Within ML-r2SCAN meta-GGA, CdPtGa in Pnma is found to have an imaginary relative permittivity (2nk) at 633 nm of 14.